ML estimates for known or invented materials (not first-principles results)

[ML-r2SCAN with hybrid band edges] amorphous Sc0.8Ta0.2O1.24N0.31 on InP (remark: a learned potential made the glass; this method failed a lab check): conduction band offset (Sc0.8Ta0.2O1.24N0.31 relative to InP) = 2.08 eV